Estimates, from a fitted model

# ML-estimated band gap [eV]; ML-estimated compression modulus [GPa]
Ag₂CsSe₆Te: 1.6 21
La2Sm3I15: 2.8 21
IPbSbSe₂: 1.3 28
Ga₀.₉₅Hg₀.₀₅Sb₀.₉Te₀.₁: 0.66 56
FeNa₂S₆Sn₂: 1.6 27
MnO1.5S0.5 [C2/c]: 3.7 90
KS₂Tl₃: 1.5 17
Ge₀.₇Ti₀.₃O₂: 3.5 180
ErNi₀.₉₂₁₆SbPd₀.₀₃₈₄: 0.13 100
Ca₂Cr₇O₁₄: 2.0 130
Sn0.1Cd0.9I2: 3.0 18
Zr₀.₇₉Nb₁.₂₁N₃.₀₃O₀.₁₂: 1.6 250
Zn2FeWO6: 2.0 160
Cs₄F₁₂MnP₂: 5.0 19
GeLi₂Mg: 0.9 43
P₂Te₃ [P2₁/c]: 1.3 20
Te₂₃.₂₅H₁₂Se₀.₇₅: 1.0 18
BiCsTe₂: 0.54 26
CsGaIn₄Te₁₂Zn₄: 1.6 27
FePrS₃: 0.69 77
Cl₄Cs₂I₂Zr: 3.1 12
Na2Mg0.06Be2.94Se4: 3.5 39
FeLiO₆Ti₂: 2.1 160
Hf₂N₃Na: 2.7 140